The numbers that follow are not calculations or measurements: all are machine-learned estimates of what the specified method would give. Some random noise has been added.

Within estimated r2SCAN+rVV10, the work of adhesion (energy per area to part the interface into relaxed surfaces, leaving the impurity where the energy is lower) for Sn(100) on AlF3(01-12) with Mg at 1.10 monolayer coverage between them (remark: this method failed a lab check: a work of adhesion's change between two substrates) comes to 0.81 J/m2.
What does estimated HSE06 give for the interstitial-to-cluster binding energy of a vacant site bordered by two As in substitutional positions in Si with N at an interstitial site attached (remark: all defects neutral)? about 2.4 eV.
The estimated HSE06 functional places the binding energy Eb (neutral defects, energy cost of separating the pair) for the molybdenum–fluorine complex (Mo_i–F_i) in zinc-blende gallium arsenide (F-43m) at 1.5 eV.
What does estimated r2SCAN+rVV10 give for the relaxed work of separation of Rh(001) on ScPO4(100) with a sheet density of 1.4e15 S atoms per cm² where the two meet (remark: this method failed a lab check: a work of adhesion's change between two substrates)? 0.3 J/m2.
